Properties predicted by machine learning for known or invented materials

In0.75Ga0.25As/In0.5Al0.5Sb on In0.875Al0.125Sb(001) was studied in ML-HSE06 + spin-orbit coupling (remark: this method failed a lab check), where its VBM of In₀.₇₅Ga₀.₂₅As relative to In₀.₅Al₀.₅Sb equals 0.03 eV.
Within ML-PBEsol+U, Sr₃Zr₄Ir₂O₁₈ (P222₁) is found to have a static dielectric constant κ of 28.5.
the Fm3̄m NaF(100)/I4₁/amd HfSiO₄(100) interface was studied in ML-r2SCAN+rVV10 (remark: this method failed a lab check), where its work of separation equals 0.74 J m-2.
Within ML-r2SCAN+rVV10, Rb2NpTe3 (Cmcm) is found to have a m_e* of 4.6 m_e.
Ca₂Rh₁₂Mg₇ (P3̄) was studied in ML-r2SCAN meta-GGA, where its formation energy equals -0.38 eV/atom.
Within ML-r2SCAN+rVV10 with HSE06 band edges, Pnma GeS(001) deposited on Fd3̄m Ge(110), fit 2 is found to have a VBM of GeS relative to Ge of -0.82 eV.
Within ML-r2SCAN meta-GGA, LiBa₃Sc₂InP₂O₅ (I4̄m2) is found to have a predicted E_gap of 1.63 eV.
Within ML-r2SCAN+rVV10 with HSE06 band edges, Fm-3m K2Pt(111) on I-43m Li3NbO4(110) is found to have a VBM of K₂Pt relative to Li₃NbO₄ of 3.22 eV.
Niobium incorporated on the zirconium sublattice (Nb_Zr) in Ba₆SrZr(BO₃)₆ (R3̄) was studied in ML-HSE06 hybrid DFT (remark: further charges may be stable), where its (0/-1) level relative to the valence band maximum equals 4.07 eV.
Within an ML model of a dielectric-dependent hybrid + spin-orbit coupling, the β-Al₀.₂₅In₀.₅Ga₁.₂₅O₃/β-(AlₓGa₁₋ₓ)₂O₃ (x = 0.125) interface (substrate: β-Al₀.₇₅In₀.₅Ga₀.₇₅O₃(010)) (remark: this method failed a lab check) is found to have a CBM of β-Al₀.₂₅Ga₁.₇₅O₃ relative to β-Al₀.₂₅In₀.₅Ga₁.₂₅O₃ of 0.43 eV.
amorphous Nb59Ta20S11Ti10 oxide was studied in ML-r2SCAN+rVV10 (remark: a learned potential made the glass), where its Young's modulus E equals 70 GPa.
Within ML-r2SCAN+rVV10 with HSE06 band edges, Fm3̄m SrTe(100) deposited on I4̄2d CuInS₂(110), fit 2 is found to have a VBM of SrTe relative to CuInS₂ of 0.04 eV.
Within ML-r2SCAN meta-GGA, Zr7Ti16C5N12 (P-421m) is found to have a formation energy of -1.55 eV/atom.
Within ML-HSE06 + spin-orbit coupling, the CdₓMg₁₋ₓSe (x = 0.0625)/InP interface (substrate: GaAs(001)) (remark: this method failed a lab check) is found to have a VBM of Cd₀.₀₆₂₅Mg₀.₉₃₇₅Se relative to InP of -1.28 eV.
Within ML-r2SCAN meta-GGA, amorphous Co56P24Ti12C8 (remark: a learned potential made the glass) is found to have a formation energy relative to the pure elements of -0.29 eV/atom.
A (111) slab of LiBi₂Sb₃O₁₁ (Pn3̄) was studied in ML-r2SCAN meta-GGA, where its ionization energy equals 6.82 eV.